Learned estimates of DFT results for materials that may not exist (not first-principles results).

ML-r2SCAN+rVV10 with HSE06 band edges gives the BiInO3 (100)/CaCd2Sb2 (0001) heterojunction a band offset VBM(BiInO3) − VBM(CaCd2Sb2) of -2.7 eV.
ML-HSE06 predicts that Mg on Re's site in Na2ReF6 (space group P42/mnm) (remark: further charges may be stable) has a (+1/0) donor level above the valence band of 0.7 eV.
ML-r2SCAN gives YRhTe (space group F-43m) a compression modulus of 105 GPa.
ML-r2SCAN with HSE06's shift gives La–Al–Zr–O glass (20.2 at.% La, 17.4 at.% Al, 2 at.% Zr and 60.4 at.% O) (remark: a learned potential made the glass; this method failed a lab check) an estimated E_Tauc of 5.5 eV.